Estimated by a model fitted to DFT

1. hexagonal BN(0001)/CdCN2(01-12): ML-estimated r²SCAN+rVV10 work of separation per unit area 0.4 J/m²
2. LaRh(111)/CoGe2(110): ML-estimated r²SCAN+rVV10 work of separation per unit area 2.6 J/m²
3. Fm-3m ScSe(100) on Pmmn Ag3Sn(001): ML-estimated r²SCAN+rVV10 work of separation per unit area 1 J/m²
4. AgCl(100)/LaInO3(100): ML-estimated r²SCAN+rVV10 work of separation per unit area 0.8 J/m²
5. NiSb(10-10)/ErMg(100): ML-estimated r²SCAN+rVV10 work of separation per unit area 2.9 J/m²
6. MgPd(110)/KAuO2(010): ML-estimated r²SCAN+rVV10 (remark: this method failed a lab check: work of separation) work of separation per unit area 0.2 J/m²
7. Tc(10-11)/ScGe(111): ML-estimated r²SCAN+rVV10 work of separation per unit area 3.7 J/m²
8. Ta2AlC(0001)/NaCl(110): ML-estimated r²SCAN+rVV10 (remark: this method failed a lab check: work of separation) work of separation per unit area 0.7 J/m²